Machine-learning estimates, not calculations

cubic SrTiO3 (100)/tetragonal Cu2CdSnS4 (001) interface | ML-predicted r2SCAN+rVV10 | interface separation energy 0.84 J/m2